| Formula | Theory | Interfacial energy per unit area (γ_int) [J m-2] |
|---|---|---|
| ZrNi3 on AlSb(001) | ML-DFT (r2SCAN) | 0.74 |
| Ge(110) with an YB12 overlayer | ML-DFT (r2SCAN) | 1.47 |
| VPd2 on ZnSe(001) | ML-DFT (r2SCAN) | 0.83 |
| GaN(10-10) with a RhTe2 overlayer | ML-DFT (r2SCAN) | 1.62 |
| ZrVSi on AlGaN2(0001) | ML-DFT (r2SCAN) | 0.45 |
| β-Ga2O3(-201) with a Ca3Au overlayer | ML-DFT (r2SCAN) | -4.56 |
| Zr5Pb3 on CdS(0001) | ML-DFT (r2SCAN) | -0.97 |
| ZnO(10-10) with an Yb3Si5 overlayer | ML-DFT (r2SCAN) | -2.18 |
| GaP(001) with a HfGe overlayer | ML-DFT (r2SCAN) | 0.51 |
| Ge(111) with a TaCr2 overlayer | ML-DFT (r2SCAN) | 0.95 |
| AlP(110) with a NbPt2 overlayer | ML-DFT (r2SCAN) | 0.90 |
| GaAs(001) with a HfN overlayer | ML-DFT (r2SCAN) | 1.15 |
| CdZnTe2(110) with a NiGa overlayer | ML-DFT (r2SCAN) | 0.99 |
| H-terminated diamond(001) with a NbGe2 overlayer | ML-DFT (r2SCAN) | 1.70 |
| Si(111) with a EuSi2 overlayer | ML-DFT (r2SCAN) | 0.70 |
| CdS(0001) with a TaIr overlayer | ML-DFT (r2SCAN) | 0.82 |